Ag2InGaTe2Se2 (C2), point defect H_i; an ML model of the study of a defect (r2SCAN+rVV10, against HSE06's band edges) (remark: further charges may be stable); defect formation enthalpy at mid-gap EF under the growth conditions most favourable to the defect: 1.46 eV
Sr2TaO3N (Cmcm); ML-r2SCAN; electronic part of the relative permittivity (εel): 5.25
Fm-3m KI(110) on Fd-3m ZnCr2O4(110); ML-r2SCAN+rVV10 (remark: this method failed a lab check); work per unit area to separate the interface into two free surfaces: 0.71 J/m^2
KLi2TaSi4O12 (C2); ML-r2SCAN; formation energy: -2.92 eV atom⁻¹